Machine-learning estimates, not calculations

TiH2(101) (I4/mmm)/AlN(0001)A (P6_3mc) stack; ML-predicted r²SCAN+rVV10 (remark: this method failed a lab check: work of separation); work of separation (WoS) 2.9 J/m2
ZrTe(10-10) (P-6m2)/SrTl(110) (Pm-3m) stack; ML-predicted r²SCAN+rVV10; work of separation (WoS) 1.02 J/m2
Fm-3m Ni(100) on R-3m PtTe(0001); ML-predicted r²SCAN+rVV10; work of separation (WoS) 2.23 J/m2
Al(111)/α-silicon nitride-structured Si3N4(10−10) interface; ML-predicted r²SCAN+rVV10 (remark: this method failed its lab check); interfacial cleavage energy 2.56 J/m2
Nb2B3(010) (Cmcm)/Nb4O5(100) (P4_2/nmc) stack; ML-predicted r²SCAN+rVV10; work of separation (WoS) 4.39 J/m2
Sr2Ru3O10(100) (C2/m)/ThTe(110) (Pm-3m) stack; ML-predicted r²SCAN+rVV10; work of separation (WoS) 4.53 J/m2
Th(100) (Fm-3m)/SiO2(100) (I-42d) stack; ML-predicted r²SCAN+rVV10 (remark: this method failed a lab check: work of separation); work of separation (WoS) 2.65 J/m2
Ra(100) (Im-3m)/Y2Ti2O7(100) (Fd-3m) stack; ML-predicted r²SCAN+rVV10 (remark: this method failed a lab check: work of separation); work of separation (WoS) 1.12 J/m2
Cmcm ZrGe2(010) on P-3m1 Ag2F(10-10); ML-predicted r²SCAN+rVV10; work of separation (WoS) 2.39 J/m2
I-42d AgGaSe2(101) on R-3m Sr2NBr(0001); ML-predicted r²SCAN+rVV10; work of separation (WoS) 0.42 J/m2
YGe(001) (Cmcm)/NiS(11-20) (R3m) stack; ML-predicted r²SCAN+rVV10; work of separation (WoS) 2.25 J/m2
P42/mnm CoGa3(111) on Pm-3m PdCu3(111); ML-predicted r²SCAN+rVV10; work of separation (WoS) 2.7 J/m2